Estimates, from a fitted model

# ML-estimated thermal conductivity [W m⁻¹ K⁻¹]; ML-estimated polycrystalline bulk modulus [GPa]; ML-estimated volume per atom [Å³ per atom]
MgFPbGaSe3, 0.84 39.6 23
Tb4SiSe4, 2.34 65 26
MgSi$_{0.99}$C$_{0.01}$N$_2$Yb$_{0.02}$O$_{0.03}$, 17.5 181 10.8
Nb$_{0.56}$Ta$_{0.44}$Se$_2$, 4.77 48.9 22
Ag1 Ga5 Se8, 1.64 43.0 25
Ca3 O15 Pr5 Y3, 2.03 125 14.8
Ge1 Mn4 Sb2, 2.67 53 18.2
NbSe$_{1.3}$Cu$_3$S$_{2.7}$ [P$\bar{4}$3m], 3.03 44.3 21